Estimated by a model fitted to DFT

When Pmn21 Cu2HgSiSe4(010) on Cmcm AgCuS(100) is calculated with estimated r2SCAN+rVV10, the work of separation W_sep is 0.5 J m⁻².